Predictions of a model fitted to DFT for real and hypothetical materials (not first-principles results).

ML-HSE06 hybrid DFT run on Zn2SnSiN4 (space group I-4), Sn vacancy (remark: further charges may be stable) finished: (+/0) defect level above the top of the valence band = 1.65 eV
ML-r²SCAN+rVV10 run on monoclinic Zn₃Mo₂O₉(001) covered by rhombohedral MgPSe₃(0001) (remark: this method failed a lab check) finished: work of interfacial separation = 0.31 J m-2